Surrogate-model predictions

We ran estimated r2SCAN on Sr substituting Al and migrating via a Al vacancy in the -4 charge state in α-Al2O3 and found that its energy barrier for diffusion (excluding formation) is 2.85 eV.
When As on Y moving with a neighbouring V_Y, q = -1 in Y2O3 (bixbyite) is calculated with ML-r2SCAN, the migration energy is 2.79 eV.
We ran surrogate r2SCAN on Cr interstitial in charge state +2 in ZnO (P63mc) (wurtzite) and found that its energy barrier for diffusion (excluding formation) is 0.8 eV.
When vacancy-mediated Fe diffusion in YOF (R-3m) (rhombohedral, on Y's site, paired with a vacancy of Y, charge -2) is calculated with ML-estimated HSE06, the activation energy for migration is 2.86 eV.
When Br on interstitial sites with charge -1 in rutile GeO2 is calculated with ML-predicted r2SCAN, the migration barrier is 0.52 eV.
We ran ML-estimated r2SCAN on migration of interstitial Ga in Ge (Fd-3m) (diamond-cubic, charge -1) and found that its kinetic barrier to long-range diffusion is 0.79 eV.
We ran estimated r2SCAN on interstitial Fe carrying total charge +4 in ZrO2 (tetragonal) and found that its hopping barrier for long-range diffusion is 2.35 eV.
When the -1 state of the interstitial Mn atom in 4H-SiC is calculated with ML-r2SCAN, the long-range migration barrier is 2.44 eV.